Q: What does ML-DFT-r2SCAN give for a neutral Cu vacancy in Cu15Sn4 in I-43d (Cu-rich)?
A: The defect formation energy is 0.2 eV.

Task: estimate the ML-DFT-r2SCAN result for a neutral vacancy on the lead sublattice (V_Pb) in Pb5Pd3Ni2Y5 in Imm2 (in the lead-rich limit).
Answer: defect formation energy 2.6 eV

Task: estimate the ML-r2SCAN+rVV10 result for a neutral vacancy on the selenium sublattice (V_Se) in K2Si2Se5 in C2/c (in the selenium-rich limit).
Answer: defect formation energy 1.9 eV

Q: What does ML-DFT-r2SCAN give for a neutral vacancy on the indium sublattice (V_In) in ScIn7O12 in C2/c (in the indium-rich limit)?
A: The defect formation energy is 8.8 eV.

Q: What does ML-r2SCANh give for a neutral O vacancy in Cs11AgFeNb3O16 in Cm (O-rich)?
A: The defect formation energy is 0.9 eV.

Q: What does ML-DFT-r2SCAN give for a neutral N vacancy in LuSc7N8 in Fm-3m (N-rich)?
A: The defect formation energy is 3.0 eV.

Task: estimate the ML-DFT-r2SCAN result for a neutral vacancy on the oxygen sublattice (V_O) in FeAsO4 in Pnma (in the oxygen-rich limit).
Answer: defect formation energy 2.4 eV

Task: estimate the ML-r2SCAN+rVV10 result for a neutral vacancy on the tellurium sublattice (V_Te) in Co3Te4 in Fd-3m (in the tellurium-rich limit).
Answer: defect formation energy 2.7 eV

Q: What does ML-DFT-r2SCAN give for a neutral S vacancy in Tl2Zr3S6 in C2/m (S-rich)?
A: The defect formation energy is 3.7 eV.

Q: What does ML-r2SCAN+rVV10 give for a neutral vacancy on the oxygen sublattice (V_O) in ZnK2O2 in Ibam (in the oxygen-rich limit)?
A: The defect formation energy is 4.5 eV.

Q: What does ML-DFT-r2SCAN give for a neutral O vacancy in ScGaO2 in R-3m (O-rich)?
A: The defect formation energy is 5.6 eV.

Q: What does ML-DFT-r2SCAN give for a neutral Sb vacancy in Sb9Te26As3 in P1 (Sb-rich)?
A: The defect formation energy is 0.8 eV.